Machine-learning estimates, not calculations

When Pd3S(001)/MoC(10-10) is calculated with estimated r²SCAN+rVV10, the work of separation is 3.23 J/m².
When C2/m TiO(201) on I4/mmm In(001) is calculated with estimated r²SCAN+rVV10, the work of separation is 1.63 J/m².
When Pd4Se(100)/ThRh3(111) is calculated with estimated r²SCAN+rVV10, the work of separation is 3.73 J/m².
When Pm-3m Pd3Sn(100) on Pm-3m CoAl(110) is calculated with estimated r²SCAN+rVV10, the work of separation is 3.9 J/m².
We ran estimated r²SCAN+rVV10 on ZrN(100)/NbC(100) and found that its work of separation is 3.52 J/m².
We ran estimated r²SCAN+rVV10 on GaSb(100)/BaZnO2(10-12) and found that its work of separation is 1.25 J/m².
We ran estimated r²SCAN+rVV10 on KLaO2(10-14)/BaI2(100) and found that its work of separation is 0.33 J/m².
When LaSn3(100)/CaWO4(001) is calculated with estimated r²SCAN+rVV10 (remark: this method failed a lab check: work of separation), the work of separation is 0.8 J/m².
When Sc5Si3(0001)/MgAu(110) is calculated with estimated r²SCAN+rVV10, the work of separation is 2.1 J/m².
When La(111) deposited on NiSi2(110) (fluorite type) is calculated with estimated r²SCAN+rVV10 (remark: this method has passed no lab check, and failed one on pairs that react), the work of separation is 2.78 J/m².
When Ti3InN(100)/Tb(10-10) is calculated with estimated r²SCAN+rVV10, the work of separation is 2.58 J/m².
When SnO2(110)/MnO2(100) is calculated with estimated r²SCAN+rVV10, the work of separation is 1.46 J/m².
When Pmn21 TaIrTe4(001) on Fm-3m Co(100) is calculated with estimated r²SCAN+rVV10, the work of separation is 1.42 J/m².
When Zr(0001) deposited on ThO2(111) (fluorite type) is calculated with estimated r²SCAN+rVV10 (remark: this method failed a lab check: a work of adhesion's change between two substrates), the work of separation is 1.66 J/m².
We ran estimated r²SCAN+rVV10 on PdP2O6(010)/cubic GeTe(100) and found that its work of separation is 0.58 J/m².
When I41/a SrMoO4(001) on I4mm BaSrTi2O6(110) [perovskite (100)] is calculated with estimated r²SCAN+rVV10, the work of separation is 1.25 J/m².